Task: estimate the ML-r2SCAN+rVV10 result for InSi3GeAs5 (P21/m) (temperature: 300).
Answer: isotopically pure average lattice thermal conductivity at room temperature (r2SCAN, BTE) 14 W/(m·K)

Q: What does ML-DFT-r2SCAN give for CaZnS₂ (P4̄m2) (for T = 300 K)?
A: The kL (no isotope scattering) is 5 W/(m·K).

Q: What does ML-r2SCAN+rVV10 give for Na₆OTe₂ (P3̄m1) (for T = 300 K)?
A: The kL (no isotope scattering) is 1.6 W/(m·K).

Q: What does ML-DFT-r2SCAN give for CsAs₅S₈ (Cm) (for T = 300 K)?
A: The kL (no isotope scattering) is 0.6 W/(m·K).

Task: estimate the ML-DFT-r2SCAN result for Ba2MgS3 (Pnma) (temperature: 300).
Answer: isotopically pure average lattice thermal conductivity at room temperature (r2SCAN, BTE) 2.3 W/(m·K)

Task: estimate the ML-DFT-r2SCAN result for ScTi₃O₆ (C2/c) (temperature: 300).
Answer: isotopically pure average lattice thermal conductivity at room temperature (r2SCAN, BTE) 11 W/(m·K)

Task: estimate the ML-r2SCAN+rVV10 result for Mg₂CdSSe₂ (Cmc2₁) (for T = 300 K).
Answer: kL (no isotope scattering) 6 W/(m·K)

Q: What does ML-DFT-r2SCAN give for Nd₂TiBeN₄ (Pnma) (for T = 300 K)?
A: The kL (no isotope scattering) is 4 W/(m·K).

Q: What does ML-DFT-r2SCAN give for Ga9Sb7Se9 (R3)?
A: The isotopically pure average lattice thermal conductivity at room temperature (r2SCAN, BTE) is 4 W/(m·K).

Task: estimate the ML-r2SCAN+rVV10 result for SrCa₂Sb₂ (P3̄m1) (for T = 300 K).
Answer: kL (no isotope scattering) 3.2 W/(m·K)

Task: estimate the ML-r2SCAN+rVV10 result for RbAlGeAs₂ (R3m) (temperature: 300).
Answer: isotopically pure average lattice thermal conductivity at room temperature (r2SCAN, BTE) 6 W/(m·K)

Task: estimate the ML-r2SCAN+rVV10 result for Cs₂KLuAs₂ (C2) (temperature: 300).
Answer: isotopically pure average lattice thermal conductivity at room temperature (r2SCAN, BTE) 0.5 W/(m·K)

Q: What does ML-DFT-r2SCAN give for BaCa₂Ge₃Te₃O₁₈ (P312) (temperature: 300)?
A: The isotopically pure average lattice thermal conductivity at room temperature (r2SCAN, BTE) is 7 W/(m·K).

Task: estimate the ML-DFT-r2SCAN result for SrPt₃O₇ (R3̄) (temperature: 300).
Answer: isotopically pure average lattice thermal conductivity at room temperature (r2SCAN, BTE) 21 W/(m·K)

Q: What does ML-r2SCAN+U give for NiZrF6 (Fm-3m) (at 300 K)?
A: The kL (no isotope scattering) is 4 W/(m·K).

Q: What does ML-DFT-r2SCAN give for CaMgGa₄Sn₂N₈ (I4̄) (temperature: 300)?
A: The isotopically pure average lattice thermal conductivity at room temperature (r2SCAN, BTE) is 30 W/(m·K).

Task: estimate the ML-DFT-r2SCAN result for Sr3NiAg6As4S10 (Cmcm).
Answer: isotopically pure average lattice thermal conductivity at room temperature (r2SCAN, BTE) 0.4 W/(m·K)

Q: What does ML-DFT-r2SCAN give for LaMgCuP₂ (Pm) (temperature: 300)?
A: The isotopically pure average lattice thermal conductivity at room temperature (r2SCAN, BTE) is 2.5 W/(m·K).

Task: estimate the ML-DFT-r2SCAN result for BeSi₂O₅ (P2/c).
Answer: isotopically pure average lattice thermal conductivity at room temperature (r2SCAN, BTE) 10 W/(m·K)

Task: estimate the ML-DFT-r2SCAN result for Li₂ZnGeS₄ (Pmn2₁) (temperature: 300).
Answer: isotopically pure average lattice thermal conductivity at room temperature (r2SCAN, BTE) 10 W/(m·K)

Task: estimate the ML-DFT-r2SCAN result for BaPb2PtO5 (P-4b2) (at 300 K).
Answer: kL (no isotope scattering) 1.4 W/(m·K)

Task: estimate the ML-DFT-r2SCAN result for BiAlO₃ (R3c) (temperature: 300).
Answer: isotopically pure average lattice thermal conductivity at room temperature (r2SCAN, BTE) 5 W/(m·K)

Task: estimate the ML-DFT-r2SCAN result for Cd₂BeSi₂O₇ (P4₂/m).
Answer: isotopically pure average lattice thermal conductivity at room temperature (r2SCAN, BTE) 3 W/(m·K)

Q: What does ML-r2SCAN+rVV10 give for CdInAsS (R3m) (for T = 300 K)?
A: The kL (no isotope scattering) is 13 W/(m·K).

Task: estimate the ML-DFT-r2SCAN result for MgS₂ (Pa3̄).
Answer: isotopically pure average lattice thermal conductivity at room temperature (r2SCAN, BTE) 12 W/(m·K)

Task: estimate the ML-r2SCAN+U result for CaNi₂(AsO₄)₂ (R3̄) (for T = 300 K).
Answer: kL (no isotope scattering) 1.7 W/(m·K)

Q: What does ML-r2SCAN+rVV10 give for Ge₄SbAs₇ (Pmc2₁) (for T = 300 K)?
A: The kL (no isotope scattering) is 7 W/(m·K).

Task: estimate the ML-r2SCAN+rVV10 result for Ag₃Au₅S₄ (R3̄m).
Answer: isotopically pure average lattice thermal conductivity at room temperature (r2SCAN, BTE) 0.6 W/(m·K)

Task: estimate the ML-DFT-r2SCAN result for Sr₁₂LaIn₃B₄O₄₀ (C2) (for T = 300 K).
Answer: kL (no isotope scattering) 1.3 W/(m·K)

Task: estimate the ML-r2SCAN+rVV10 result for LaCuSnSe₃ (Cmcm) (for T = 300 K).
Answer: kL (no isotope scattering) 0.8 W/(m·K)

Task: estimate the ML-r2SCAN+rVV10 result for Sn5P12S5 (Pm) (at 300 K).
Answer: kL (no isotope scattering) 2.0 W/(m·K)

Task: estimate the ML-r2SCAN+U result for PbNi(SO₄)₂ (C2/m) (for T = 300 K).
Answer: kL (no isotope scattering) 1.3 W/(m·K)